Estimates, from a fitted model

# ML-estimated elastic modulus E [GPa]; ML-estimated Debye temperature θ_D [kelvins]; ML-estimated average volume per atom [Å³ per atom]; ML-estimated melting point [K]; ML-estimated linear thermal expansion coefficient [10⁻⁶ K⁻¹]
Al0.8In0.2, 56 296 18.68 770 22.1
Ta0.8V0.2C, 505 610 10.74 3500 7.5
YSi66, 130 584 20.3 1400 2.9
VGa, 200 444 14.27 1600 11.4
Er2Si2N3, 250 491 13.53 2100 7.2
Ba(BC)2, 190 563 13.24 2400 8.3
CaAs4H2S8, 29 219 21.6 600 21.4
Ge0.25Si0.75O2 (Fm-3m), 140 603 12.73 1500 6.2
ZrCuSi2, 220 510 15.50 1700 10.9
Pt0.86Rh0.14, 190 249 14.90 1800 9.1
Be0.05Ca0.95Co1.86As2, 110 276 16.33 1400 15.7
ZrHoErO5, 200 443 13.50 2500 8.5
Gd3BiO7, 180 379 14.12 2100 8.8
FeRhCo, 180 364 12.71 1600 10.1
Sr3Te0.2Se1.8O9, 80 344 14.27 1400 16.4
NbInV, 190 331 17.57 1700 8.7
Ti2BS, 270 651 13.09 2200 8.7
Co5Si3, 260 522 11.12 1600 12.0
Pb0.98Ba0.02O1.968, 120 299 13.98 1400 4.6
orthorhombic V3Ni2 (Pnma), 200 438 12.60 1500 11.1
Ti2Co2Si3, 280 582 12.97 1900 9.9
Ti2GaS, 170 444 15.82 1700 11.1
Ti1.863C0.207In2.898Co1.032, 150 301 17.92 1300 12.1
Zn1.67Mn1.33O4, 170 476 10.28 1600 9.6
BAu, 130 255 12.40 1200 12.1
Co7Ta6, 270 337 13.79 1900 8.2
CsNaMgVF9, 46 302 15.05 770 19.5
cubic TmHO (F-43m), 170 399 11.81 2000 11.8
HoGaAs (P-62m), 110 264 21.5 1600 12.9
Fe0.971Co0.029, 200 464 11.78 1700 11.7
AuSrSeO, 49 177 21.4 1200 18.2
cubic ReCo0.06Fe1.94Ge (Fm-3m), 200 333 12.48 1700 10.3